Estimates for ideal, clean interfaces

[ML-r²SCAN+rVV10] Pm-3m HfIr3(100) on P-4m2 AlGaAs2(112) [zincblende (110)] (remark: this method failed a lab check: work of separation): work of separation per unit area = 3.71 J m⁻²
[ML-r²SCAN+rVV10] P-421c Pd4S(110) on F-43m GaAs(100) (remark: this method failed a lab check: work of separation): work of separation per unit area = 2.33 J m⁻²
[ML-r²SCAN+rVV10] I-4m2 KGa3(112) on F-43m HfPdSn(100): work of separation per unit area = 1.93 J m⁻²
[ML-r²SCAN+rVV10] P63/mmc Be(0001) on Pa-3 FeS2(100) (remark: this method failed a lab check: work of separation): work of separation per unit area = 1.33 J m⁻²
[ML-r²SCAN+rVV10] Fd-3m YNi2(110) on Fm-3m ZrB12(100): work of separation per unit area = 4.13 J m⁻²
[ML-r²SCAN+rVV10] Pmn21 Ag3AsS4(010) on R-3m RbNdSe2(0001): work of separation per unit area = 0.34 J m⁻²
[ML-r²SCAN+rVV10] C2221 Y3TaO7(110) on Cmc21 Rb2S3(110): work of separation per unit area = 0.87 J m⁻²
[ML-r²SCAN+rVV10] Cmcm Ca3VN3(001) on I-42d AgAlS2(110): work of separation per unit area = 1.51 J m⁻²
[ML-r²SCAN+rVV10] Fm-3m VN(100) on Ibam SiS2(010) (remark: this method failed a lab check: work of separation): work of separation per unit area = 0.35 J m⁻²
[ML-r²SCAN+rVV10] I4/mmm NbPd3(101) on P63/mmc Ru(10-11): work of separation per unit area = 5.45 J m⁻²
[ML-r²SCAN+rVV10] Pm-3m YAg(110) on P63mc CdSe(11-20) (remark: this method failed a lab check: work of separation): work of separation per unit area = 1.71 J m⁻²
[ML-r²SCAN+rVV10] I-42m Cu2WS4(001) on F-43m BeTe(100): work of separation per unit area = 0.49 J m⁻²
[ML-r²SCAN+rVV10] Ga(010)/RuB2(210) (remark: this method has passed no lab check, and failed one on pairs that react): interface separation energy = 2.4 J m⁻²
[ML-r²SCAN+rVV10] Pnma Co2Si(100) on Cmcm NaAlF4(010) (remark: this method failed a lab check: work of separation): work of separation per unit area = 0.56 J m⁻²
[ML-r²SCAN+rVV10] Fm-3m DyH2(111) on I41/amd Sn(101): work of separation per unit area = 1.34 J m⁻²
[ML-r²SCAN+rVV10] Fm-3m Pt(110) on P-62m TaN(10-10): work of separation per unit area = 4.78 J m⁻²